Learned estimates of DFT results for materials that may not exist

| Formula | Functional | Remark | Effective work function [eV] |
|---|---|---|---|
| Fe3W on amorphous SiO2 | ML-r2SCAN meta-GGA | a learned potential made the glass; this method failed a lab check | 4.2 |
| NiY/amorphous HfO2 | ML-r2SCAN meta-GGA | a learned potential made the glass; this method failed a lab check | 3.3 |
| crystalline TaHfN2/amorphous Al2O3 | ML-r2SCAN meta-GGA | a learned potential made the glass; this method failed a lab check | 4.6 |
| crystalline Ru3MoN4/amorphous HfO2 | ML-r2SCAN meta-GGA | a learned potential made the glass; this method failed a lab check | 4.3 |
| Ir3W/amorphous HfO2 | ML-r2SCAN meta-GGA | a learned potential made the glass; this method failed a lab check | 4.5 |
| Ru3Rh/amorphous SiO2 | ML-r2SCAN meta-GGA | a learned potential made the glass; this method failed a lab check | 4.4 |
| PtY on amorphous SiO2 | ML-r2SCAN meta-GGA | a learned potential made the glass; this method failed a lab check | 3.3 |
| Ni3Ag/amorphous HfO2 | ML-r2SCAN meta-GGA | a learned potential made the glass; this method failed a lab check | 4.1 |
| AlGa/amorphous HfSiO4 | ML-r2SCAN meta-GGA | a learned potential made the glass; this method failed a lab check | 4.1 |
| AlMg/amorphous Al2O3, with 4.5 interfacial O atoms per nm² | ML-r2SCAN meta-GGA | a learned potential made the glass; this method failed a lab check | 3.3 |
| crystalline CuTa/amorphous HfO2 | ML-r2SCAN meta-GGA | a learned potential made the glass; this method failed a lab check | 3.9 |
| BaTi/amorphous HfO2, with 2 interfacial O atoms per nm² | ML-r2SCAN meta-GGA | a learned potential made the glass; this method failed a lab check | 3.3 |
| TlNb/amorphous Al2O3 | ML-r2SCAN meta-GGA | a learned potential made the glass; this method failed a lab check | 4.0 |
| Ta3Ca/amorphous ZrO2 | ML-r2SCAN meta-GGA | a learned potential made the glass; this method failed a lab check | 3.5 |
| largely disordered AgPb on amorphous Al2O3 | ML-r2SCAN meta-GGA | a learned potential made the glass; this method failed a lab check | 4.0 |
| crystalline HfZrN2 on amorphous ZrO2 | ML-r2SCAN meta-GGA | a learned potential made the glass; this method failed a lab check | 3.6 |